{"formula": "Ga5O8", "sg": "C2/m", "case": "(110) surface, from the bulk band edges", "xc": "ML-r2SCAN+U", "ionization potential (IP) [eV]": 7.0}
{"formula": "amorphous Zn76Al24 oxide", "xc": "ML-r2SCAN+rVV10", "remark": "a learned potential made the glass", "E_form [eV/atom]": -2.0}